Approximate values: calculated results with some random noise added.

Approximate r2SCAN meta-GGA predicts the lowest total energy found for defects 3.65 Å apart minus that of the nearest pair in the +2 charge state for Cl on O's site next to Ti on Ga's site in beta-Ga2O3 (C2/m) to be -0.24 eV.
The (-1/0) charge transition level below the CBM that approximate HSE06 hybrid DFT assigns to a S atom occupying an O lattice site (SO) in alpha-quartz silica (remark: at or just beyond a band edge in HSE06) is -0.11 eV.
Turning to migration of the Li interstitial in zincblende boron nitride (q = +1), the approximate r2SCAN meta-GGA migration energy (Em) for three-dimensional transport amounts to 1.96 eV.
The entry for an InP1−xSbx (x = 0.5)/InAs heterostructure, pseudomorphic on InAs(001) records the approximate HSE06+SOC VBO (first layer − the second layer) as 0.32 eV.
The VBO (first layer − the second layer) for a β-AlxIn1−xGaO3 (x = 0.75)/β-(AlxGa1−x)2O3 (x = 0.25) heterostructure, pseudomorphic on β-Al0.5Ga1.5O3(010) (remark: this method failed a lab check: barrier for holes), according to approximate dielectric-dependent hybrid+SOC, is 0.18 eV.
Checked the approximate r2SCAN meta-GGA Em in the (1 0 0) plane for He migration by the interstitial mechanism in HfO2 (P21/c, monoclinic, charge 0) and got 1.4 eV.
The approximate HSE06 hybrid DFT result for the (+2/+4) charge transition level above the VBM of a N atom occupying an O lattice site (NO) in baddeleyite-type hafnium oxide is 1.1 eV.
Estimated segregation energy per defect for a Σ13(134) grain boundary in Ir with C in hole 3 and F for its roomy atom and O for its tight atom (approximate r2SCAN meta-GGA): about -1.1 eV.
Approximate r²SCAN+rVV10 with HSE06 band edges predicts the electron Schottky barrier for P63/mmc Ti(0001) on P-1 Mg2V2O7(010) (remark: this method failed a lab check: a barrier's change between two metals on one substrate) to be about 0.24 eV.
With the approximate r²SCAN+rVV10 with HSE06 band edges functional, the electron Schottky barrier for delafossite PtCoO2(0001) on top of trigonal ZrS2(0001) (remark: this method failed a lab check: a barrier's change between two metals on one substrate) works out to about 0.52 eV.
Property: (0/+1) charge transition level above the VBM; system: a Si–N defect pair (SiB–NB) in h-boron nitride (remark: the host may rearrange around N_B–Si_B(0)); approximate HSE06 hybrid DFT value: 2.89 eV.
At the approximate PBE0 level, the (-2/-1) charge transition level above the VBM for La on Zr's site next to Ti on Zr's site in monoclinic ZrO2 (P21/c) is 4.37 eV.
Note on antimony incorporated in the film on the silicon site surrounded by 4 titanium and 2 silicon atoms (site 10) in sample 18 of silicon contacted with amorphous Ti0.50Si0.50: electron Schottky barrier shift ΔφBn with approximate r²SCAN (VASP, relaxed) is about 0.0 eV.
For a H–Be defect pair (H_i–Be_In) in indium phosphide, the Eb (positive if bound) for (Be_In-H_i)^{0} formed from Be_In^{-1} + H_i^{+1} at the approximate r2SCAN meta-GGA level of theory is 0.93 eV.
Approximate r²SCAN (Ansatz) | a Σ9(221) cobalt bicrystal with phosphorus occupying grain-boundary interstice 1 | segregation energy per defect | about -0.49 eV
The value we adopt for the approximate r2SCAN meta-GGA VBO (In0.5Al0.5P − In0.5Ga0.5P) of the interface of In0.5Al0.5P on In0.5Ga0.5P(001) is -0.3 eV.
